ML-r2SCAN meta-GGA gives the crystalline Mo₃TiN₄/zirconia interface (remark: a learned potential made the glass; this method failed a lab check) an EWF of 3.8 eV.
ML-r2SCAN meta-GGA gives the crystalline molybdenum monocarbide/silica interface (remark: a learned potential made the glass; this method failed a lab check) an EWF of 4.2 eV.
ML-r2SCAN meta-GGA gives the bismuth/zirconia interface (remark: a learned potential made the glass; this method failed a lab check) an EWF of 4.4 eV.
ML-r2SCAN meta-GGA gives crystalline Zr3Ta on amorphous HfSiO4 with 4.5 O/nm² between them (remark: a learned potential made the glass; this method failed a lab check) an EWF of 4.0 eV.
ML-r2SCAN meta-GGA gives AlSc on amorphous Al2O3 (remark: a learned potential made the glass; this method failed a lab check) an EWF of 3.5 eV.
ML-r2SCAN meta-GGA gives the Ir₃La/silica interface (remark: a learned potential made the glass; this method failed a lab check) an EWF of 3.5 eV.
ML-r2SCAN meta-GGA predicts that crystalline Ni3Ti on amorphous Al2O3 with 7 O/nm² between them (remark: a learned potential made the glass; this method failed a lab check) has an EWF of 4.8 eV.
ML-r2SCAN meta-GGA predicts that MoBa on amorphous HfSiO4 (remark: a learned potential made the glass; this method failed a lab check) has an EWF of 3.6 eV.
ML-r2SCAN meta-GGA predicts that the crystalline Mo₃WC₄/alumina interface (remark: a learned potential made the glass; this method failed a lab check) has an EWF of 4.2 eV.
ML-r2SCAN meta-GGA predicts that the Tl₃La/hafnium oxide interface, with 4.5 interfacial O atoms per nm² (remark: a learned potential made the glass; this method failed a lab check) has an EWF of 4.0 eV.
ML-r2SCAN meta-GGA predicts that the W₃Ta/hafnium oxide interface, with 4.5 interfacial O atoms per nm² (remark: a learned potential made the glass; this method failed a lab check) has an EWF of 4.1 eV.
ML-r2SCAN meta-GGA gives the NiZr/alumina interface (remark: a learned potential made the glass; this method failed a lab check) an EWF of 3.7 eV.